Neural-network predictions

Q: What does ML-r2SCAN+rVV10 give for tetragonal CuInCl4 (I-4) (evaluated at temperature T = 300 K)?
A: The frequency below which heat is carried (90%) is 51 cm-1.

Q: What does ML-r2SCAN give for monoclinic Y4Al4SiCO16 (C2/m) (evaluated at temperature T = 300 K)?
A: The frequency below which heat is carried (90%) is 224 cm-1.

Task: estimate the ML-r2SCAN+rVV10 result for monoclinic K4GeSe4 (P2_1) (evaluated at temperature T = 300 K).
Answer: frequency below which heat is carried (90%) 75 cm-1

Q: What does ML-r2SCAN give for rhombohedral YMgZr3F17 (R-3c) (evaluated at temperature T = 300 K)?
A: The frequency below which heat is carried (90%) is 213 cm-1.

Q: What does ML-r2SCAN give for rhombohedral Ba2NBr (R-3m) (evaluated at temperature T = 300 K)?
A: The frequency below which heat is carried (90%) is 166 cm-1.

Q: What does ML-r2SCAN give for monoclinic BiP2O6F (P2_1/m) (evaluated at temperature T = 300 K)?
A: The frequency below which heat is carried (90%) is 330 cm-1.

Task: estimate the ML-r2SCAN+rVV10 result for monoclinic SnSbP (C2) (evaluated at temperature T = 300 K).
Answer: frequency below which heat is carried (90%) 74 cm-1

Q: What does ML-r2SCAN give for sodalite-type Li4Be3(PO4)3Cl (evaluated at temperature T = 300 K)?
A: The frequency below which heat is carried (90%) is 145 cm-1.

Q: What does ML-r2SCAN+U give for trigonal GaTiVF6 (P312) (evaluated at temperature T = 300 K)?
A: The frequency below which heat is carried (90%) is 275 cm-1.

Task: estimate the ML-r2SCAN result for CaZr(PrO3)2 (R-3) (at 300 K).
Answer: frequency below which heat is carried (90%) 324 cm-1

Task: estimate the ML-r2SCAN result for monoclinic Sr2Bi2O2Te3 (C2/m) (evaluated at temperature T = 300 K).
Answer: frequency below which heat is carried (90%) 130 cm-1

Q: What does ML-r2SCAN+rVV10 give for triclinic Th6AsP2N3O3 (P-1) (evaluated at temperature T = 300 K)?
A: The frequency below which heat is carried (90%) is 146 cm-1.

Task: estimate the ML-r2SCAN result for trigonal Cs3YSb2O6 (P-3m1) (evaluated at temperature T = 300 K).
Answer: frequency below which heat is carried (90%) 118 cm-1

Q: What does ML-r2SCAN give for orthorhombic GdY7O12 (I2_12_12_1) (evaluated at temperature T = 300 K)?
A: The frequency below which heat is carried (90%) is 116 cm-1.

Q: What does ML-r2SCAN give for monoclinic Cu2Hf2O5 (C2/c) (evaluated at temperature T = 300 K)?
A: The frequency below which heat is carried (90%) is 168 cm-1.

Task: estimate the ML-r2SCAN result for monoclinic BaGa2Ge2O8 (P2_1/c) (evaluated at temperature T = 300 K).
Answer: frequency below which heat is carried (90%) 116 cm-1

Q: What does ML-r2SCAN+U give for rhombohedral YGa4B8Rh3O24 (R-3) (evaluated at temperature T = 300 K)?
A: The frequency below which heat is carried (90%) is 197 cm-1.

Q: What does ML-r2SCAN+rVV10 give for orthorhombic C12H12N2O3S (Fmm2) (evaluated at temperature T = 300 K)?
A: The frequency below which heat is carried (90%) is 152 cm-1.

Task: estimate the ML-r2SCAN+rVV10 result for orthorhombic Be4Ge3Te3Se4 (Pmna) (evaluated at temperature T = 300 K).
Answer: frequency below which heat is carried (90%) 100 cm-1

Q: What does ML-r2SCAN give for monoclinic SmZnAsO (P2_1/m) (evaluated at temperature T = 300 K)?
A: The frequency below which heat is carried (90%) is 218 cm-1.

Q: What does ML-r2SCAN give for orthorhombic Y2TiO5 (Cmc2_1) (evaluated at temperature T = 300 K)?
A: The frequency below which heat is carried (90%) is 206 cm-1.

Q: What does ML-r2SCAN give for tetragonal Y7BiV8O32 (I-4) (evaluated at temperature T = 300 K)?
A: The frequency below which heat is carried (90%) is 256 cm-1.

Task: estimate the ML-r2SCAN result for triclinic V2Co2AsPO10 (P-1) (evaluated at temperature T = 300 K).
Answer: frequency below which heat is carried (90%) 180 cm-1

Q: What does ML-r2SCAN give for monoclinic Fr2Mg6In3HgBi3O20 (P2_1/c) (evaluated at temperature T = 300 K)?
A: The frequency below which heat is carried (90%) is 190 cm-1.